Machine-learning estimates for known or invented materials (not first-principles results).

[ML-r²SCAN] perovskite calcium ruthenium trioxide(001) surface: work function φ = 4.32 eV
[an ML model of a learned potential] Ge0.1Sb0.17Te0.58S0.15 glass: density = 5.30 g/cm³